Machine-learning estimates for real and hypothetical materials (not calculations):

## ZnHfN2 (space group P63/mmc), at 300 K
ML-DFT (r2SCAN) results
percent 4-phonon contribution to τ⁻¹ of heat-carrying phonons: 13